All values below are estimates from a machine-learned model of what the named method would give, not calculations or measurements. Some random noise has been added.

Applied to Se at a site normally held by O next to the Ta interstitial in SnO2, ML-estimated HSE06 gives the pair stabilization energy (energy saved by combining two neutral defects into a neutral complex) as about 0.1 eV.
Within ML-estimated r2SCAN, the relaxed separation work (lower of the values for leaving the impurity on the film or on the substrate) for Au(111) in contact with O-ended delafossite-type PtCoO2(0001) across an interface containing 0.86 ML of O (remark: not checked against measurements) comes to 0.09 J/m².
In the ML-estimated r2SCAN description of Na (bcc) on Ge(111) with a substitutional Te atom at the interface (remark: an idealized interface), the interfacial dopant segregation energy is -3.7 eV.
In the ML-estimated HSE06 description of an extra Mn atom between lattice sites and Y substituting for Ga on neighbouring sites in zinc-blende GaSb, the neutral complex binding energy is 0.93 eV.
What does ML-estimated HSE06 give for the pairing energy (isolated neutral defects minus neutral pair, positive if bound) of substitutional Co on the Ge site next to the B_i defect in SiGe, ordered as zinc blende (the real alloy is random)? about 3.02 eV.
With exchange and correlation described by ML-estimated r2SCAN, the energy of segregation (dopant at the optimal interface site minus dopant in the semiconductor) for the Y3Si5/SiGe(110) heterointerface hosting S substituting for Si (remark: an idealized interface) is about -3.80 eV.
The ML-estimated r2SCAN segregation energy (dopant energy at the best interface site minus that inside the semiconductor) for an extra Pd atom between lattice sites at the interface of Si(111) with an overlayer of RhSn (remark: an idealized interface) is about -1.1 eV.
The short answer is that the ML-estimated HSE06 neutral binding energy (referenced to the two isolated neutral defects, positive if pairing is favoured) for BeO (P63mc) with the Be vacancy sitting right next to one Ag atom in place of a host Be atom is 3.0 eV.
The ML-estimated HSE06 functional places the pair binding energy (energy of the isolated neutral defects minus that of the neutral pair) for Fe on a host lattice site and a single Cl atom replacing Si on neighbouring sites in silicon at 2.2 eV.
The value we adopt for the ML-estimated r2SCAN segregation energy per dopant atom of an interface between ErS (relaxed from COD 1527342) and SiGe(110) containing Mg occupying one Si site (remark: an idealized interface) is about -2.20 eV.
For the relaxed separation work (lower of the values for leaving the impurity on the film or on the substrate) of Al3Sc(111)/Al-ended 211 MAX-type Ta2AlC(0001) with 5.7 atoms/nm² of O between film and substrate (remark: not checked against measurements), ML-estimated r2SCAN yields 1.23 J/m².
Based on ML-estimated HSE06, the interstitial trapping energy (energy before capture minus energy after, neutral charge states throughout) for Zr at an interstitial site bound to the Zn4V complex in silicon is estimated at 1.9 eV.
When an extra Sc atom between lattice sites at the interface of ZrSi2 on Ge(001) (remark: an idealized interface) is treated with ML-estimated r2SCAN, the best-site segregation energy (interface minus semiconductor interior) is -2.1 eV.
Applied to a complex of an interstitial Pt atom and the Sn_N substitutional defect at nearest-neighbour separation in orthorhombic Si2N2O, ML-estimated HSE06 gives the binding energy (drop in energy from two distant neutral defects to one neutral pair) as about 6.1 eV.
For the interface segregation energy (referenced to the dopant inside the semiconductor, negative if the best interface site attracts it) for Mg on a host lattice site at the Pd/Si(110) interface (remark: an idealized interface), the ML-estimated r2SCAN value is -2.93 eV.
The ML-estimated r2SCAN+rVV10 data give the relaxed separation work for Cd(0001) in contact with Al-ended AlB2(0001) (aluminium diboride structure) across an interface containing 7.4 N atoms per square nanometre (remark: this method has passed no lab check, and failed one on pairs that react) as 0.6 J/m².
The ML-estimated HSE06 functional places the pair binding energy for the nearest-neighbour pair of the Bi_As substitutional defect and In on the Al sublattice in AlAs (remark: all defects neutral) at 0.5 eV.
